According to ML-r2SCAN, the (210) face of cubic Ga4V2O11 [#198] has an ionization potential (IP) of 7.39 eV.
According to ML-r²SCAN+rVV10, cubic Cs2TeCl6(100) on tetragonal Ca2ZnN2(001) (remark: this method failed a lab check) has a work of separation per unit area of 0.23 J m⁻².
According to an ML model of the study of a defect (r²SCAN, against HSE06's band edges), a Ga substitutional on Ge (Ga_{Ge}) in cubic Y2Ge2O7 [#227] (remark: further charges may be stable) has an E_f(defect) at EF = (EV + EC)/2 for the most favorable chemical potentials of 0.17 eV.
According to ML-r²SCAN+rVV10 with HSE06 band edges, Fm-3m CaF2(111) on R-3m RbLuO2(10-14) has a valence-band offset (CaF2 minus RbLuO2) of -3.95 eV.